Read every value below as a machine-learned estimate of what the stated method would give, not as a calculation or measurement. Some random noise has been added.

With exchange and correlation described by ML-estimated HSE06, the defect binding energy (pair and separate parts all uncharged, positive means bound) for an added Na atom on top of the layer and the F-on-Mo substitution in adjacent positions in the monolayer MoTe2 lattice is 1.6 eV.
Checked the ML-estimated HSE06 pairing energy (isolated neutral defects minus neutral pair, positive if bound) for P substituting for O and the Na_i defect in adjacent positions in the Cu2O (Pn-3m) lattice and got 1.67 eV.
In ML-estimated HSE06, the neutral-state binding energy associated with the nearest-neighbour configuration of one Br atom in place of a host S atom and a single In atom replacing Mo in monolayer MoS2 is 2.18 eV.
Modelling Au at an interstitial site as a nearest neighbour of interstitial O in HfO2 (Pca21) (remark: all defects neutral) with ML-estimated HSE06, one finds that the pairwise binding energy is about 0.8 eV.
Within ML-estimated HSE06, the pair binding strength (energy by which the neutral pair lies below its separate neutral constituents) for a single Pt adatom and a single Cu atom replacing Mo on neighbouring sites in monolayer MoSe2 comes to 3.34 eV.
For monolayer MoS2 with a single Bi atom replacing S sitting right next to an added Fe atom on top of the layer, the defect-pair binding energy (all species neutral, positive for attraction) expected from ML-estimated HSE06 is 1.51 eV.
For a system consisting of substitutional Hf on the Cu site adjacent to one Ru atom in an interstitial position in cuprite Cu2O (remark: all defects neutral), the ML-estimated HSE06 defect-pair binding energy is 2.7 eV.
Note that the ML-estimated HSE06 pairing energy (isolated neutral defects minus neutral pair, positive if bound) for a complex of a single Li interstitial and substitutional C on the Hf site at nearest-neighbour separation in monoclinic HfO2 is 2.0 eV.
For H on the O sublattice immediately neighbouring a single Pd atom replacing Mg in rock-salt MgO, ML-estimated HSE06 gives the defect-pair binding energy (all species neutral, positive for attraction) as about 6.1 eV.
ML-estimated HSE06 predicts the binding energy (drop in energy from two distant neutral defects to one neutral pair) for the W-on-Al substitution paired with interstitial W at nearest-neighbour distance in wurtzite AlN to be 1.0 eV.
If you need the neutral-pair binding energy for a single Sn atom replacing W with Br on the Se sublattice as its nearest neighbour in WSe2 (P63/mmc), ML-estimated HSE06 gives 2.0 eV.
